{"compound": "a-Ge0.46Te0.14Se0.05S0.35", "method": "ML-r2SCAN+rVV10", "remark": "a learned potential made the glass", "gravimetric density [g/cm3]": 4.2}
{"compound": "amorphous Ge54Zn28Nb18 oxide", "method": "ML-r2SCAN+rVV10", "remark": "a learned potential made the glass", "gravimetric density [g/cm3]": 4.5}
{"compound": "Mo0.44Ni0.4La0.11P0.05 metallic glass", "method": "ML-DFT (r2SCAN)", "remark": "a learned potential made the glass", "gravimetric density [g/cm3]": 8.8}
{"compound": "a-La0.89Hf0.06Ta0.05O1.58", "method": "ML-r2SCAN+rVV10", "remark": "a learned potential made the glass", "gravimetric density [g/cm3]": 6.5}
{"compound": "a-Al0.02Te0.21Se0.77", "method": "ML-r2SCAN+rVV10", "remark": "a learned potential made the glass", "gravimetric density [g/cm3]": 4.6}
{"compound": "amorphous W69Si31 oxynitride with 50% N", "method": "ML-r2SCAN+rVV10", "remark": "a learned potential made the glass", "gravimetric density [g/cm3]": 7.0}
{"compound": "a-Ge0.14As0.2Sb0.1Se0.56", "method": "ML-r2SCAN+rVV10", "remark": "a learned potential made the glass", "gravimetric density [g/cm3]": 4.5}
{"compound": "a-Si0.74Zr0.16P0.1O2.05", "method": "ML-r2SCAN+rVV10", "remark": "a learned potential made the glass", "gravimetric density [g/cm3]": 2.6}
{"compound": "amorphous Ta49Sc21La18Al12 oxide", "method": "ML-r2SCAN+rVV10", "remark": "a learned potential made the glass", "gravimetric density [g/cm3]": 6.6}
{"compound": "a-Ca0.65Te0.35", "method": "ML-r2SCAN+rVV10", "remark": "a learned potential made the glass", "gravimetric density [g/cm3]": 3.1}
{"compound": "a-Zn0.54Mg0.21Ga0.15In0.1O1.125", "method": "ML-r2SCAN+rVV10", "remark": "a learned potential made the glass", "gravimetric density [g/cm3]": 5.2}
{"compound": "a-ZrLaAlOxNy (Zr:La:Al = 66:27:7, O:N = 40:60)", "method": "ML-r2SCAN+rVV10", "remark": "a learned potential made the glass", "gravimetric density [g/cm3]": 5.6}